Estimates, from a fitted model

Columns: ML-estimated microhardness [GPa]; ML-estimated Debye characteristic temperature [K]; ML-estimated volume per atom [Å³]; ML-estimated modulus of rigidity [GPa]
NbReTaVW = 6.8 325 15.98 100
intermetallic ZnRu3 = 3.8 393 13.88 97
Ta0.9Re0.1 = 4.2 274 17.74 84
Y2Ho0.9Er0.1NbO7 = 9 487 13.15 81
NiAs0.3P0.7 = 6.3 390 13.06 63
Si2Ru = 12 600 13.81 114
tantalum vanadium carbide Ta0.85V0.15C = 36 603 10.80 218
HfNbPt = 6.4 246 18.01 69